Machine-learning estimates, not calculations

Within surrogate r2SCAN+rVV10, P63/mmc Hf(0001) on R-3m MgB9N(0001) (remark: this method failed a lab check: work of separation) is found to have a work of separation W<sub>sep</sub> of 3.77 J m-2.